## TlScF6 (No. 148), at 300 K
ML-DFT-r2SCAN results
lattice thermal conductivity κ_pure of isotopically pure material: 2.50 W m⁻¹ K⁻¹

## CoSiO3 (No. 148)
ML-r2SCAN+U+rVV10 results
predicted band-gap energy: 3.44 eV